# Predictions of a model fitted to DFT for possibly hypothetical materials

| compound | method | remark | predicted band gap E_g including band-tail states [eV] |
|---|---|---|---|
| a-Ta2O5-SiO2 (molar ratio 56.2:43.8) | ML-DFT (r2SCAN) | a learned potential made the glass | 3.8 |